c-BN(100)/TiSi2(010) [Fddd] interface, coincidence cell 2; ML-r2SCAN+rVV10 (remark: this method failed a lab check); interfacial work of separation: 3.03 J m-2
cubic GeTe(100)/WC(10-10) interface, coincidence cell 2; ML-r2SCAN+rVV10 (remark: this method failed a lab check); interfacial work of separation: 1.70 J m-2
BaNb4O6(100)/BaO(100) interface; ML-r2SCAN+rVV10 (remark: this method failed a lab check); interfacial work of separation: 2.49 J m-2
P63/mmc Pr(0001) on Fm-3m BaSe(100); ML-r2SCAN+rVV10 (remark: this method failed a lab check); interfacial work of separation: 0.81 J m-2